Estimated by a model fitted to DFT

P4/mmm FePt(001) on Fm-3m Cs2TeCl6(100) by ML-r²SCAN+rVV10 (remark: this method failed a lab check: work of separation) => work of separation per unit area 0.4 J m⁻²
NbIr (110) [P4/mmm]/CaCl2 (100) [Pnnm] junction by ML-r²SCAN+rVV10 (remark: this method failed a lab check: work of separation) => work of separation per unit area 1.01 J m⁻²
ScAl3 (111) [Pm-3m]/Ag (111) [Fm-3m] junction by ML-r²SCAN+rVV10 => work of separation per unit area 2.32 J m⁻²
Pt2Si (101) [I4/mmm]/Ag (111) [Fm-3m] junction by ML-r²SCAN+rVV10 => work of separation per unit area 2.38 J m⁻²